Estimates for ideal, clean interfaces

Within ML-predicted r2SCAN+rVV10, the cubic CsCl(100)/cubic CsF(100) interface is found to have a work of separation per unit area of 0.28 J/m².
the tetragonal NbAs(101)/orthorhombic Fe3Al2Si4(001) interface was studied in ML-predicted r2SCAN+rVV10, where its work of separation per unit area equals 4.26 J/m².